Estimated by a model fitted to DFT

At the ML-estimated r2SCAN+rVV10 level, Fd-3m ZrMo2(111) on Pm-3m ErMg(111) shows a work of separation of 4.07 J/m². At the ML-estimated r2SCAN+rVV10 level, tetragonal V3B2(201) grown on cubic Fe(100) shows a work of separation of 4.8 J/m². At the ML-estimated r2SCAN+rVV10 level, Pm-3m KNiF3(100) on P42/nmc HfO2(001) shows a work of separation of 1.1 J/m². At the ML-estimated r2SCAN+rVV10 level, C2/m CuAl(001) on Pm-3m Ti3AlN(110) shows a work of separation of 3.93 J/m². According to ML-estimated r2SCAN+rVV10, P63/mmc Tc(10-11) on Pm-3m ScPt(110) has a work of separation of 3.55 J/m². At the ML-estimated r2SCAN+rVV10 level, cubic Ni3Si(100) grown on cubic SrN2O6(100) (remark: this method failed a lab check: work of separation) shows a work of separation of 0.78 J/m². According to ML-estimated r2SCAN+rVV10, orthorhombic GaO2H(100) grown on monoclinic Ca3WO6(001) has a work of separation of 1.33 J/m². At the ML-estimated r2SCAN+rVV10 level, W(110) [Im-3m] grown on tetragonal BiOBr(001) (remark: this method failed a lab check: work of separation) shows a work of separation of 0.45 J/m².